These calculated values have been blurred a little, so none is exact

1. hafnium(IV) oxide in Pca21, orthorhombic, complex of substitutional Sr on the Hf site and H at an interstitial site: approximate HSE06 transition level below conduction band (-1/-3) 1.81 eV
2. aluminium nitride, complex of substitutional B on the Al site and substitutional S on the N site: approximate HSE06 transition level below conduction band (+1/-1) 0.88 eV
3. ordered Hf0.5Zr0.5O2 in Pc, monoclinic, H at an interstitial site, ordered alloy: approximate HSE06 transition level below conduction band (+1/-1) 1.42 eV
4. aluminium arsenide, complex of substitutional C on the As site and a missing Al atom: approximate HSE06 (remark: C_As–v_Al(0) can rearrange into a lower defect; C_As–v_Al can rearrange into a lower defect) transition level below conduction band (0/-1) 1.58 eV